- Y2ZrRhAl3Ge2 (Amm2): ML-r2SCAN sunlight absorbed by an opaque piece 50 %
- TiHoGeO6 (P-31c): ML-r2SCAN sunlight absorbed by an opaque piece 83 %
- CaBa3Te4 (Cmmm): ML-r2SCAN+rVV10 estimated gap slope with log volume 2.2 eV
- Te2Pd3S7 (Pnnm): ML-r2SCAN+rVV10 mean sound speed 2.0 km/s
- NiRh3Te6 (R3): ML-r2SCAN mean interband ε2 from 800 to 2500 nm 32
- PtHfRh2 (P63/mmc): ML-r2SCAN lowest plasmon 12 eV
- CuK2I2Cl2 (Cmce), (110)-oriented surface, from the bulk band edges: ML-r2SCAN+rVV10 electron affinity 5.2 eV
- Sr3Ge7RuS15O4 (P2/m): ML-r2SCAN r2SCAN gap without the coupling 1.4 eV
- CaWSO5F2 (P21/c): ML-r2SCAN ionic permittivity 5
- BaLi2O2 (I4/mmm): ML-HSE06 estimated band gap with spin-orbit coupling 4.2 eV
- body-centered cubic Li(110)/AgScS2(103) [I-42d] interface: ML-r2SCAN+rVV10 shortest distance across 2.2 Å
- Ga6Mo6Ag (C2/m): ML-r2SCAN+rVV10 interband ε2 (5 eV) 13
- GaRh5Sc12 (Pmn21): ML-r2SCAN highest plasma frequency 1.5 eV
- GaBa16Sb10Br3 (P-1): ML-r2SCAN+rVV10 shifted to the HSE06 gap refractive index at long wavelengths 2.9
- CsAlS2O8 (P321): ML-r2SCAN+U estimated least direct gap 6.5 eV
- HfSO3 (P21/m): ML-r2SCAN shifted to the HSE06 gap+SOC direct absorption at 589 nm 0 per μm
- GaAgSiS4 (I-4), Si_Ga, at the chemical potential limit most favorable to the defect: ML-r2SCAN with HSE06 band edges (remark: further charges may be stable) formation energy with Fermi level at valence band top (charge +1) -1.1 eV
- AcCl3 (P63/m), v_Cl, at the chemical potential limit most favorable to the defect: ML-r2SCAN+rVV10 with HSE06 band edges (remark: further charges may be stable) formation energy with Fermi level at valence band top (charge -1) 6.6 eV
- Zn4MgAg3 (I4/mmm): ML-r2SCAN elastic constant (C13) 91 GPa
- Al7Ca (C2/m): ML-r2SCAN states at Fermi level 0.37 per eV per atom
- Mg4CuPdSr2 (Amm2): ML-r2SCAN least unscreened plasma energy over polarisations 3.5 eV
- C10H9Mo2N3O8 (P-1), (001)-oriented surface: ML-r2SCAN+rVV10 tensile surface stress averaged over directions 0.1 N/m
- Ir2Ba2P2N (P-1): ML-r2SCAN interband ε2 (1.5 eV) 12
- hexagonal Hf5Ge3(10-10)/zinc-blende BN(100) interface, lattice match 2: ML-r2SCAN+rVV10 interface dipole -1.9 eV
- BiPbIn (Pnma): ML-r2SCAN+rVV10 universal anisotropy index 4
- Zr2CuSnSi3 (Cmcm): ML-r2SCAN resistivity times mean free path 24 ×10⁻¹⁶ Ω m²
- Gd2Ru2Se3S3 (P2/m): ML-r2SCAN universal anisotropy index 0.7
- Na2HfSeTe2 (C2/m): ML-r2SCAN shifted to the HSE06 gap onset of direct absorption at 10 per μm 2.3 eV
- CrLaTeO6 (P-31c): ML-r2SCAN+U and HSE06 total infrared intensity 6891 km/mol
- bct In(101)/CoNi2(110) [I4/mmm] interface: ML-r2SCAN+rVV10 shortest distance across 2.6 Å
- Zn4MgS5 (P3m1): ML-r2SCAN largest shear thickness coupling k2 2 %
- PdRb2I2F4 (I4/mmm): ML-r2SCAN+SOC r2SCAN gap with the coupling 0.7 eV